Rough figures, taken from calculations and perturbed at random.

In this work, the partition energy (inside Al0.5Ga0.5As less inside GaAs) for an interstitial copper atom at the interface of Al₀.₅Ga₀.₅As grown on (001)-oriented GaAs (incorporated dose: 1.56x10^14 at/cm2) at the approximate hybrid DFT (HSE06) level is -0.26 eV.
The table lists the approximate hybrid DFT (HSE06) partition energy (inside In0.5Al0.5As less inside InP) for Zn substituting for Al or In at the In₀.₅Al₀.₅As/InP(001) interface (incorporated dose: 1.43x10^14 at/cm2) as -0.10 eV.
Turning to In in place of Ge or Si at the interface of Si0.5Ge0.5 on Si(111) (1.95×10¹⁴ per cm²) (remark: the alloy is an ordered stand-in), the approximate DFT (r2SCAN) partition energy (inside Si0.5Ge0.5 less inside Si) amounts to about -0.23 eV.
The partition energy (inside In0.5Ga0.5P less inside GaAs) for Be substituting for Ga or In at the In₀.₅Ga₀.₅P/GaAs(001) interface (incorporated dose: 1.56x10^14 at/cm2), according to approximate hybrid DFT (HSE06), is about 0.3 eV.
The predicted partition energy (inside In0.5Al0.5As less inside InP) for Ga substituting for Al or In at the In₀.₅Al₀.₅As/InP(001) interface (incorporated dose: 1.43x10^14 at/cm2), using approximate DFT (r2SCAN), is about 0.06 eV.
If you need the partition energy (inside In0.5Al0.5As less inside In0.5Ga0.5As) for Se replacing As at the interface between In₀.₅Al₀.₅As and the In₀.₅Ga₀.₅As(001) substrate (incorporated dose: 1.44x10^14 at/cm2), approximate hybrid DFT (HSE06) gives 0.23 eV.
The partition energy (inside In0.5Al0.5P less inside In0.5Ga0.5P) for N replacing P at the interface between In₀.₅Al₀.₅P and the In₀.₅Ga₀.₅P(001) substrate (incorporated dose: 1.55x10^14 at/cm2), according to approximate DFT (r2SCAN), is about -0.53 eV.
Property: partition energy (inside AlN less inside GaN); system: Sn in place of Al or Ga at the interface of AlN on GaN(0001) (2.85×10¹⁴ per cm²); approximate DFT (r2SCAN) value: 0.43 eV.
The entry for S in place of As at the interface of Al0.25Ga0.75As on GaAs(001) (1.56×10¹⁴ per cm²) records the approximate DFT (r2SCAN) partition energy (inside Al0.25Ga0.75As less inside GaAs) as -0.14 eV.
Property: partition energy (inside Si0.5Ge0.5 less inside Si); system: sulfur occupying Ge or Si lattice sites at the interface of Si₀.₅Ge₀.₅ on (110)-oriented silicon (incorporated dose: 1.19x10^14 at/cm2) (remark: the alloy is an ordered stand-in); approximate DFT (r2SCAN) value: about -0.09 eV.
With the approximate DFT (r2SCAN) functional, the partition energy (inside Si0.5Ge0.5 less inside Si) for interstitial hydrogen at the interface of Si₀.₅Ge₀.₅ grown on (110)-oriented silicon (incorporated dose: 1.19x10^14 at/cm2) (remark: the alloy is an ordered stand-in) works out to 0.0 eV.
